These calculated values have been blurred a little, so none is exact

With approximate HSE, we obtain for Zn on Ga's site next to a vacancy of Ga in β-Ga2O3 (C2/m) (remark: Zn_Ga–v_Ga can rearrange into a lower defect; v_Ga can rearrange into a lower defect) a pairing energy for neutral pair from neutral constituents (isolated defects minus complex) of 1.08 eV.
With approximate HSE, we obtain for a complex of a Sr-for-Hf substitution and a La-for-Hf substitution in monoclinic ordered Hf₀.₅Zr₀.₅O₂ (Pc) (long-range-ordered alloy) a pairing energy for Fermi level in the middle of the gap (isolated defects minus complex) of -0.21 eV.
Calculations on Sb diffusing interstitially in zinc-blende AlAs (q=-1) with approximate HSE (remark: In r2SCAN a form with the displaced host atom further from the guest, or the host further rearranged, lies up to 0.6 eV below the lowest compact form) yield a three-dimensional migration energy of 0.81 eV.
With approximate HSE, we obtain for a complex of a Ge-for-Y substitution and an Al-for-Y substitution in cubic Y₂O₃ (remark: some electrons of Al_Y–Ge_Y(-3) may be the host's own) a (-1/-3) charge transition level above the VBM of 5.64 eV.
With approximate HSE, we obtain for a complex of a Zr-for-Sc substitution and a Mg-for-Sc substitution in C-type Sc₂O₃ a (0/-2) charge transition level above the VBM of 5.5 eV.
Calculations on Pd diffusing interstitially in rhombohedral YOF (q=+2) with approximate HSE (remark: In r2SCAN the search met a form with two or more host atoms on other elements' sites, 2.6 eV under the path's top; The r2SCAN search in 96 sites also met a path whose top is at only about 2.2 eV) yield a barrier to migration along the (0 0 1) plane of 2.77 eV.
With approximate HSE, we obtain for a complex of an As vacancy and a Zn-for-Ga substitution in zinc-blende GaAs (F4̄3m) (remark: the host may rearrange around Zn_Ga–v_As(-2); v_As can rearrange into a lower defect) a pairing energy for (Zn_{Ga}–V_{As})′′ from Zn_{Ga}′ + V_{As}′ (isolated defects minus complex) of -0.13 eV.
With approximate HSE, we obtain for N on O's site next to a vacancy of O in monoclinic ZrO2 (P21/c) a pairing energy for (N_{O}–V_{O})′ from N_{O}′ + V_{O}× (isolated defects minus complex) of 0.26 eV.
With approximate HSE, we obtain for a complex of a Ca-for-Ga substitution and an As-for-N substitution in wurtzite GaN (remark: As_N–Ca_Ga can rearrange into a lower defect) a pairing energy for Fermi level in the middle of the gap (isolated defects minus complex) of -0.34 eV.
With approximate HSE, we obtain for a complex of a Zr-for-Hf substitution and an Y-for-Hf substitution in ferroelectric orthorhombic HfO₂ a pairing energy for (Y_{Hf}–Zr_{Hf})× from Y_{Hf}× + Zr_{Hf}× (isolated defects minus complex) of 0.14 eV.
With approximate HSE, we obtain for a complex of a Sc-for-Si substitution and a Cl-for-C substitution in 4H-SiC (P6₃mc) a (-1/-2) charge transition level above the VBM of 3.28 eV.
Calculations on a Zn vacancy in monoclinic Ga1 In1 O4 Zn1 (P2/m) (long-range-ordered alloy) with approximate HSE (remark: the host may rearrange around v_Zn(+1); a lower state of v_Zn(+1) may be missing) yield a (+1/-2) charge transition level above the VBM of 0.72 eV.
Calculations on Au diffusing interstitially in β-Si₃N₄ (q=-1) with approximate r²SCAN yield an energy barrier for migration along [0 0 1] of 0.05 eV.
Calculations on a complex of the N self-interstitial and a S-for-N substitution in wurtzite AlN (P6₃mc) with approximate HSE (remark: S_N–N_i(+4) has rearranged away from the named sites; S_N–N_i(+4) may not be converged; the host may rearrange around S_N–N_i(+2)) yield a (+4/+2) charge transition level above the VBM of 0.92 eV.
With approximate HSE, we obtain for a complex of a C-for-As substitution and an As antisite on the B site in c-BAs (remark: As_B–C_As(0) can rearrange into a lower defect; As_B–C_As can rearrange into a lower defect) a (0/-1) charge transition level above the VBM of 1.85 eV.
With approximate HSE, we obtain for Ge diffusing interstitially in zircon-type ZrSiO₄ (q=+4) (remark: r2SCAN's barrier changed by +0.51 eV from the smaller supercell to the larger, so it may not be converged in the cell's size) an energy barrier for migration along [0 0 1] of 1.1 eV.